Calculated results with some random noise added

GaN, scandium-nitrogen pair (Sc(Ga)–N(i)); approximate HSE; E_bind (> 0 is attractive) for EF at midgap: 0.52 eV
AlN, germanium-vacancy pair (Ge(Al)–V(N)); approximate HSE; E_bind (> 0 is attractive) for neutral defects: 2.9 eV